None of the values below was calculated or measured; each is a machine-learned estimate of what the named method would yield. Some random noise has been added.

In the case of Pd at an interstitial site held at a vacant site bordered by three B in substitutional positions in α-Ge, the interstitial detachment energy (cost of moving the added interstitial far from the cluster, all species neutral) from ML-estimated HSE is 3.30 eV.
For reference, the ML-estimated r2SCAN+rVV10 work of separation for the Ba(110)/Ta₂Si(112) interface after the addition of an amount of H equivalent to 1.12 ML (remark: this method has passed no lab check, and failed one on pairs that react) is 2.3 J m-2.
Question: For Ag(001) deposited over an amount of Mg equivalent to 3/4 ML on W₂C(111) (remark: not checked against measurements), what is the film-substrate work of separation (including relaxation, with the impurity remaining on the surface where it is more stable) in ML-estimated r²SCAN? Answer: 2.1 J m-2.
In the ML-estimated r²SCAN description of Pd at an interstitial site at an interface site in the PtSn₂/Si(001) stack (remark: an idealized interface), the segregation energy per atom (most stable interface position minus a position inside the semiconductor) is -1.6 eV.
This section concerns the interface between Al(111) and SnO₂(110) containing F impurities at 1.2e15 cm⁻² (remark: this method failed a lab check: a work of adhesion's change between two substrates), whose work of separation in ML-estimated r2SCAN+rVV10 is about 2.1 J m-2.
